{"formula": "Nb2Ru4Zn3", "sg": "P-3m1", "xc": "ML-r2SCAN meta-GGA", "Drude plasma frequency [eV]": 2.65}
{"formula": "Au5Ir4", "sg": "C2/m", "xc": "ML-r2SCAN meta-GGA", "Drude plasma frequency [eV]": 4.45}
{"formula": "La8Zn3Pt10Au17", "sg": "Ibam", "xc": "ML-r2SCAN meta-GGA", "Drude plasma frequency [eV]": 2.73}
{"formula": "Rb14Na7Ni3Au6O3", "sg": "P1", "xc": "ML-r²SCAN, from the Fermi surface", "⟨ħω_p⟩ [eV]": 1.07}
{"formula": "LaY5S6", "sg": "C2/m", "xc": "ML-r²SCAN+rVV10", "Drude plasma frequency [eV]": 5.77}
{"formula": "Pd7InP2Te2", "sg": "I4/mmm", "xc": "ML-r2SCAN meta-GGA", "Drude plasma frequency [eV]": 4.56}
{"formula": "Ag3HfZn4", "sg": "I4/mmm", "xc": "ML-r2SCAN meta-GGA", "Drude plasma frequency [eV]": 5.16}
{"formula": "Sr2Sn", "sg": "P63/mmc", "xc": "ML-r2SCAN meta-GGA", "Drude plasma frequency [eV]": 0.72}
{"formula": "NiPt3Zn2", "sg": "P4/mmm", "xc": "ML-r2SCAN meta-GGA", "Drude plasma frequency [eV]": 5.99}
{"formula": "Zn4InHIr", "sg": "I4mm", "xc": "ML-r2SCAN meta-GGA", "Drude plasma frequency [eV]": 5.14}
{"formula": "In3CuNiPd14", "sg": "Imm2", "xc": "ML-r2SCAN meta-GGA", "Drude plasma frequency [eV]": 3.67}
{"formula": "Sc3Cu2Zn4", "sg": "C2/m", "xc": "ML-r2SCAN meta-GGA", "Drude plasma frequency [eV]": 4.40}